| compound | symmetry | case | method | remark | (1+/0) level relative to the valence band maximum [eV] |
|---|---|---|---|---|---|
| BS | R-3m | F on S's site | ML-DD-RSH-CAM | further charges may be stable | 1.23 |
| ordered GeTe0.5Se0.5 | R3m, rhombohedral | F substituting for Se | ML-HSE06 | further charges may be stable | 0.15 |
| Bi2 Cr4 O15 | C2, monoclinic | O vacancy | ML-r²SCAN with HSE06 band edges | further charges may be stable | 2.97 |
| Rb3SbTe4 | Cmc21 | Rb on Te's site | ML-r²SCAN+rVV10 with HSE06 band edges | further charges may be stable | 0.82 |